Estimated by a model fitted to DFT

1. rutile (TiO2), Zn_Ti substitutional defect in the first coordination shell of P substituting for O: ML-predicted HSE06 (remark: shallow levels aren't counted) ε(+6/+5) − E_V 0.16 eV
2. 4H-SiC, C atom occupying a Si site next to F replacing a Si atom: ML-predicted HSE06 (remark: shallow levels aren't counted) position of the 0/-1 level above the VBM 2.3 eV
3. germanium, empty Ge lattice site with one Bi atom in place of a host Ge atom as its nearest neighbour: ML-predicted HSE06 pair binding energy (Bi_Ge(+1) + v_Ge(-4) → Bi_Ge–v_Ge(-3)) 1.75 eV
4. ZrO2 (space group P42/nmc), C migration by the interstitial mechanism, tetragonal, charge -2: ML-estimated r2SCAN activation energy for migration 1.64 eV
5. zinc-blende GaAs, Zr on the Ga site beside a Ge_Ga substitution: estimated HSE06 complex binding energy, Ge_Ga(+1) + Zr_Ga(+1) + 2 e⁻ → Ge_Ga–Zr_Ga(0) -0.24 eV
6. α-Al2O3, complex of niobium replacing an aluminum atom and an aluminum interstitial: estimated HSE06 (remark: shallow levels aren't counted) energy of the +1/0 transition above the valence band top 6.69 eV
7. HfO2 (space group Pca21), 1NN complex of Ta on the Hf sublattice with an extra Ni atom between lattice sites: ML-predicted HSE06 (remark: shallow levels aren't counted) ε(-1/-3) − E_V 5.18 eV
8. HfZrO4 (space group Pc), complex of aluminum at a hafnium site and antimony on the zirconium site, an ordered alloy: surrogate HSE06 binding energy, neutral complex from neutral partners 3.65 eV
9. diamond cubic Si (space group Fd-3m), N-on-Si substitution and the Na interstitial side by side: ML-predicted HSE06 equilibrium binding energy at mid-gap 0.8 eV
10. A-La2O3, nearest-neighbour pair of the Cr interstitial and the Cu_i defect: ML-estimated HSE06 (remark: shallow levels aren't counted) position of the +3/+2 level above the VBM 2.73 eV
11. 2H-WS2 (space group P63/mmc), one Ti atom in place of a host W atom and the H interstitial on neighbouring sites: ML-HSE06 complex binding energy, Ti_W(-1) + H_i(+1) → Ti_W–H_i(0) 0.93 eV
12. bixbyite In2O3, Ta substituting for In paired with a missing O atom: ML-predicted HSE06 binding energy of the pair in charge state +2 -0.44 eV
13. quartz-type GeO2, first-neighbour pair formed by Mg at a site normally held by Ge and Se at a site normally held by O: estimated HSE06 (remark: shallow levels aren't counted) thermodynamic charge transition level (+3/+2) from the valence band 0.99 eV
14. CuAu-I ordered InGaAs2 (space group P-4m2), lithium at a gallium site beside a carbon atom occupying an arsenic site, an ordered alloy: surrogate HSE06 association energy for C_As(-1) + Li_Ga(0) + h⁺ → C_As–Li_Ga(0) 0.33 eV
15. α-quartz SiO2 (space group P3221), complex of a vacant O site and the Na interstitial at nearest-neighbour separation: ML-HSE06 equilibrium binding energy at the valence band's top -1.63 eV
16. tetragonal SrTiO3, Fe_Ti-Fe_Ti pair: estimated HSE06 binding energy for Fe_Ti(-1) + Fe_Ti(-1) → Fe_Ti–Fe_Ti(-2) -0.01 eV
17. fluorite CaF2, +3 state of interstitial Cr atoms: surrogate r2SCAN kinetic barrier to long-range diffusion 2.34 eV
18. zircon (ZrSiO4), substitutional W on the Si site next to an interstitial O atom: estimated HSE06 binding energy (positive if they attract) (W_Si(+1) + O_i(-2) → W_Si–O_i(-1)) 1.68 eV
19. zircon-type HfSiO4, vanadium diffusing interstitially, q = +3: ML-predicted DFT-r2SCAN migration barrier 0.72 eV
20. AlN (space group P63mc), migration of interstitial Hf, wurtzite, charge +4: ML-predicted r2SCAN diffusion barrier 2 eV
21. AlAs (space group F-43m), vacancy-mediated Cl_As (V_As partner) [+3], zinc-blende: ML-predicted r2SCAN hopping barrier for long-range diffusion 2.36 eV
22. wurtzite GaN, Cr_i-O_i pair: ML-HSE06 binding energy for Cr_i(+1) + O_i(0) → Cr_i–O_i(+1) 1.2 eV
23. ZnTe (space group F-43m), migration of interstitial Br, zinc-blende, charge -1: ML-predicted r2SCAN hopping barrier for long-range diffusion 1 eV
24. zinc-blende ZnS (space group F-43m), Nb_Zn substitution paired with a Zn_i interstitial: ML-HSE06 binding energy of the complex formed via Nb_Zn(+1) + Zn_i(+1) → Nb_Zn–Zn_i(+2) 0.47 eV
25. wurtzite ZnO, C on Zn's site next to interstitial Fe: ML-predicted HSE06 binding energy (positive if they attract) (C_Zn(+2) + Fe_i(+2) → C_Zn–Fe_i(+4)) -0.34 eV
26. bulk hexagonal BN, 1NN complex of the Li_B substitutional defect with a single Mn atom replacing B: estimated HSE06 binding energy (positive if they attract) (Li_B(-2) + Mn_B(-1) → Li_B–Mn_B(-3)) -1.14 eV
27. InGaZnO4 (space group P2/m), strontium substituting for gallium paired with substitutional tungsten on the indium sublattice, an ordered alloy: ML-estimated HSE06 pair binding energy for a Fermi level at mid-gap 1.04 eV
28. zinc-blende InP (space group F-43m), Hf on In's site next to a vacancy of P: ML-estimated HSE06 charge-neutral pair binding energy 0.84 eV
29. wurtzite BeO, Hf_Be-Nb_Be complex: ML-HSE06 binding energy (positive if they attract) (Hf_Be(-1) + Nb_Be(-1) → Hf_Be–Nb_Be(-2)) 2.35 eV
30. rhombohedral LaAlO3, Fe on Al's site next to Si on La's site: estimated HSE06 (remark: shallow levels aren't counted) E(+2/+1) − E_VBM 0.83 eV
31. bixbyite Sc2O3, complex of germanium replacing a scandium atom and zirconium on the scandium site: ML-estimated HSE06 binding energy when E_F lies at mid-gap -0.07 eV
32. zinc-blende GaP (space group F-43m), nearest-neighbour pair of an interstitial Li atom and the Cl interstitial: ML-estimated HSE06 binding energy of the +2 complex -0.03 eV